# Estimates from a network trained on simulations for possibly hypothetical materials (not calculations)

Compound & Theory & Remark & Interface separation energy [J m⁻²] \\
\hline
Pca21 CoAsS(010) on Cmce Ba5Sb4(001), fit 2 & ML-r2SCAN+rVV10 & this method failed a lab check & 0.92 \\